Estimates, from a fitted model

For each compound: ML-estimated energy gap [eV]; ML-estimated static dielectric constant; ML-estimated bulk modulus [GPa]
ZnGeAs = 0.78 18.7 60
IrNbSrO6 (P312, no. 149) = 0.73 20.3 96
CaRb2C2O6 = 6.56 6.7 45.4
Ce3AsO5Br0.5Cl1.5 = 2.91 13.1 81
Al2Ca3H6SO8Cl8 = 6.79 6.5 34.4
La0.97Nd0.03BS3 (Pna2_1, no. 33) = 2.87 14.9 57
LuKSeO (R-3m, no. 166) = 3.75 11.9 62
TlTbS1.4Se0.6 = 1.78 23.9 45.6
MnB2O3F2 = 6.02 7.0 100
PdRb2I6O18 = 2.04 8.8 27.4
HgS0.9Se0.1 = 1.17 21.3 53
K2O8PbW2 = 3.79 16.5 41.8
InSmS3 = 1.65 20.7 78
RbTb9Mn4S18 = 1.92 15.6 65
Cl3Te4 = 1.52 22.2 17.0
WHfS4 = 0.99 18.9 48.9